Surrogate-model predictions

1. Im-3m Nb(110) on top of Pnma GeS(100): ML-r2SCAN+rVV10 (remark: this method failed a lab check: work of separation) ideal work of separation (W_sep) 3 J m⁻²
2. P21/m TaSe3(001) on P4/nmm ZrSiS(001): ML-r2SCAN+rVV10 ideal work of separation (W_sep) 0.3 J m⁻²
3. P-3m1 TiS2(0001) on F-43m ZnTe(110): ML-r2SCAN+rVV10 ideal work of separation (W_sep) 0.2 J m⁻²
4. R-3m RbSmSe2(10-14) on R-3m RbDyO2(10-14): ML-r2SCAN+rVV10 ideal work of separation (W_sep) 0.6 J m⁻²
5. Fd-3m TiW(100) [bcc (100)] on top of P63/mmc VP(10-10): ML-r2SCAN+rVV10 ideal work of separation (W_sep) 4.2 J m⁻²
6. C2/m Ni3Sn4(100) on top of I41md TaAs(103): ML-r2SCAN+rVV10 ideal work of separation (W_sep) 2.2 J m⁻²
7. I4/mmm In(101) on top of R-3m MgB9N(0001): ML-r2SCAN+rVV10 (remark: this method failed a lab check: work of separation) ideal work of separation (W_sep) 1.3 J m⁻²
8. Pm-3m ZrRu(110) on top of Pnma GdGaO3(100): ML-r2SCAN+rVV10 (remark: this method failed a lab check: work of separation) ideal work of separation (W_sep) 2.4 J m⁻²
9. Cmcm Nb2B3(010) on top of Pm-3n V3Si(110): ML-r2SCAN+rVV10 ideal work of separation (W_sep) 4.8 J m⁻²
10. P4/nmm ZrS(001) on top of Pm-3m YZn(100): ML-r2SCAN+rVV10 ideal work of separation (W_sep) 2 J m⁻²
11. I4/mmm MoSi2(001) on top of Cmmm Ta5B6(010): ML-r2SCAN+rVV10 ideal work of separation (W_sep) 4.1 J m⁻²
12. Cu(111) in contact with Ta2C(01−11): ML-r2SCAN+rVV10 (remark: this method has passed no lab check, and failed one on pairs that react) separation work 3.3 J m⁻²
13. P63/mmc Cr2AlC(0001) on top of I4/mmm In(101): ML-r2SCAN+rVV10 ideal work of separation (W_sep) 3 J m⁻²
14. P6/mmm AlB2(0001) on top of P63mc BeO(0001)A: ML-r2SCAN+rVV10 (remark: this method failed a lab check: work of separation) ideal work of separation (W_sep) 2.5 J m⁻²
15. Al(111) in contact with WO3(001): ML-r2SCAN+rVV10 (remark: this method failed a lab check: a work of adhesion's change between two substrates) separation work 1.4 J m⁻²
16. P6/mmm NdGa2(0001) on top of Pbcn W2C(101): ML-r2SCAN+rVV10 ideal work of separation (W_sep) 3.8 J m⁻²
17. P63mc Ru7B3(0001) on R-3m UO2F2(0001): ML-r2SCAN+rVV10 (remark: this method failed a lab check: work of separation) ideal work of separation (W_sep) 1.2 J m⁻²
18. F-43m AlSb(110) on top of Pn-3m Cu2O(110): ML-r2SCAN+rVV10 ideal work of separation (W_sep) 1.8 J m⁻²
19. Pbam Y4C5(010) on top of Fm-3m Al(111): ML-r2SCAN+rVV10 ideal work of separation (W_sep) 2.2 J m⁻²
20. Fm-3m Pd(110) on Cmmm Nb5B6(010): ML-r2SCAN+rVV10 ideal work of separation (W_sep) 5 J m⁻²
21. Fm-3m YSe(100) on top of R-3m Pt2Te3(0001): ML-r2SCAN+rVV10 ideal work of separation (W_sep) 0.9 J m⁻²
22. P21/c La2Si2O7(011) on top of Pnma NaMgF3(010): ML-r2SCAN+rVV10 ideal work of separation (W_sep) 1 J m⁻²
23. Fm-3m Pd(100) on Pm-3m TiTc(111): ML-r2SCAN+rVV10 ideal work of separation (W_sep) 4.9 J m⁻²
24. Fd-3m LaPt2(111) on top of Fd-3m LaRu2(111): ML-r2SCAN+rVV10 ideal work of separation (W_sep) 3.2 J m⁻²
25. Cmcm ScGe(111) on top of I4/mmm CaO2(001): ML-r2SCAN+rVV10 (remark: this method failed a lab check: work of separation) ideal work of separation (W_sep) 5.6 J m⁻²
26. P63/mmc Tb(0001) on top of Fm-3m TbTe(100): ML-r2SCAN+rVV10 ideal work of separation (W_sep) 1.3 J m⁻²
27. Fm-3m LaH2(110) on top of I-42m V3S(100): ML-r2SCAN+rVV10 ideal work of separation (W_sep) 1.9 J m⁻²
28. Pm-3m TiIr3(111) on Pm-3m ScPt(111): ML-r2SCAN+rVV10 ideal work of separation (W_sep) 3.8 J m⁻²
29. I4/mmm NbPd3(112) on top of Im-3m V(111): ML-r2SCAN+rVV10 ideal work of separation (W_sep) 4.1 J m⁻²
30. Pm-3m VRh3(111) on top of Fm-3m CoSi2(110): ML-r2SCAN+rVV10 ideal work of separation (W_sep) 4.6 J m⁻²
31. R-3m PtCoO2(0001) on top of Pnma Nb2C(100): ML-r2SCAN+rVV10 ideal work of separation (W_sep) 5.4 J m⁻²
32. Fd-3m LaRh2(100) on top of Cmcm ZrSi(010): ML-r2SCAN+rVV10 ideal work of separation (W_sep) 3.7 J m⁻²